{"formula": "Ga2Se3 (gallium(III) selenide)", "sg": "Cc", "case": "Hg dopant on a Ga site, growth conditions most conducive to defect formation", "xc": "ML-r2SCAN with HSE06 band edges", "remark": "further charges may be stable", "defect formation enthalpy with the Fermi energy at midgap [eV]": 0.36}
{"formula": "AuCu2F8", "sg": "C2/m", "case": "(100) surface plane", "xc": "ML-r²SCAN", "E_surf [J/m²]": 0.25}
{"formula": "Au2Ga contact to GaN(0001)", "xc": "ML-r2SCAN with HSE06 band edges", "remark": "this method failed a lab check", "Schottky barrier to the conduction band [eV]": 1.03}
{"formula": "VPd2 contact to Ga2AsP(001)", "xc": "ML-r2SCAN with HSE06 band edges", "remark": "this method failed a lab check", "Schottky barrier to the conduction band [eV]": 1.10}
{"formula": "Na dissolved in Pd at 500 K", "xc": "ML-r²SCAN", "free energy of solute segregation to grain boundaries [eV]": -0.26}
{"formula": "melt-quenched amorphous Te-Ge-Si (36 at.% Ge and 4 at.% Si, balance Te)", "xc": "ML-r2SCAN+D3", "remark": "a learned potential made the glass", "predicted E_g (without band tails) [eV]": 0.94}
{"formula": "ZrNi2Ga on Si(001)", "xc": "ML-r²SCAN", "interfacial energy [J/m²]": 0.14}
{"formula": "ZrCrCuS4", "sg": "Imma", "xc": "ML-HSE", "electronic part of the relative permittivity (ε_el)": 9.5}